Formula; Symmetry; Case; Theory; Remark; Result
Zn2Sn2As3P; C2; Sn vacancy, in the growth that favours it most; ML-r²SCAN+rVV10 with HSE06 band edges; further charges may be stable; formation energy with Fermi level in mid gap 1.79 eV
VP2O7; C2/c, no. 15; -; ML-r²SCAN+U and HSE06; -; static dielectric constant 5.28
Tc4SbGe3; P1, no. 1; -; ML-r2SCAN; -; shear modulus 74 GPa
RhRuZr4; P4/mmm, no. 123; -; ML-r2SCAN; -; formation energy -0.52 eV per atom
Sr3P4; Fdd2, no. 43; nitrogen on the phosphorus site, at the chemical potential limit most favorable to the defect; ML-r²SCAN+rVV10 with HSE06 band edges; further charges may be stable; formation energy with Fermi level in mid gap 1.71 eV
Ba6Ca3La4Si6Ir5; Cm; -; ML-r²SCAN+rVV10; -; bulk modulus 29.6 GPa
Mg2CuAgF8; Cmmm, no. 65; -; ML-r²SCAN+U; -; formation energy -2.66 eV per atom
CaMg2Ga; Pnma; (110) surface; ML-r2SCAN; -; work function 3.42 eV